Machine-learning estimates, not calculations

Compound & Theory & Remark & Ideal work of separation (W_sep) [J m⁻²] \\
\hline
Ca4Al6O13(100) [I-43m] covered by Cs(100) [Im-3m] & ML-predicted r2SCAN+rVV10 & this method failed a lab check: work of separation & 0.5 \\
RbSmO2(0001) [R-3m] covered by VB2(10-12) [P6/mmm] & ML-predicted r2SCAN+rVV10 & this method failed a lab check: work of separation & 0.6 \\
NdMg2(111) [Fd-3m] covered by Mo(110) [Im-3m] & ML-predicted r2SCAN+rVV10 & - & 3 \\
Rh(110) [Fm-3m] covered by LaCuO3(11-20) [R-3c] & ML-predicted r2SCAN+rVV10 & - & 3 \\